Rough figures, taken from calculations and perturbed at random

Formula & Space group & Case & Method & Remark & Result \\
\hline
wurtzite GaN & - & complex of an arsenic atom occupying a nitrogen site and a calcium atom occupying a gallium site & approximate HSE06 & As_N–Ca_Ga can rearrange into a lower defect & +2/+1 thermodynamic level below the CBM 2.79 eV \\
zinc-blende SiGe & F-43m & V_Si-F_i complex, an ordered alloy & approximate HSE06 & v_Si–F_i(+1) can rearrange into a lower defect; v_Si–F_i(0) can rearrange into a lower defect & energy of the +1/0 transition below the conduction band bottom 1.22 eV \\
diamond cubic Si & Fd-3m & Zn_Si-C_i pair & approximate HSE06 & Zn_Si–C_i(0) can rearrange into a lower defect; Zn_Si–C_i(0) has rearranged away from the named sites; the host may rearrange around Zn_Si–C_i(0); Zn_Si–C_i can rearrange into a lower defect & ε(0/-1) measured down from the conduction band edge 0.55 eV \\
monoclinic ZrO2 & P21/c & 1NN complex of the N_O substitutional defect with Sc substituting for Zr & approximate HSE06 & the host may rearrange around N_O–Sc_Zr(+3) & distance of the +3/+2 level below the conduction band 3.55 eV \\
monoclinic HfO2 & - & complex of one N atom in an interstitial position and a single N interstitial at nearest-neighbour separation & approximate HSE06 & - & energy of the 0/-1 transition below the conduction band bottom 2.17 eV \\
rutile TiO2 & P42/mnm & H atom at an interstitial site & approximate HSE06 & sensitive to the host's soft mode & +1/0 thermodynamic level below the CBM 0.49 eV \\
HfZrO4 & Pc & Ga on the Hf site paired with N on the O site, an ordered alloy & approximate HSE06 & - & transition level below conduction band (+1/-2) 3.71 eV \\
cubic Sc2O3 & - & vacancy of O next to a vacancy of Sc & approximate HSE06 & the host may rearrange around v_O–v_Sc(+2) & charge transition level (+2/-1) below the conduction band minimum 4.2 eV \\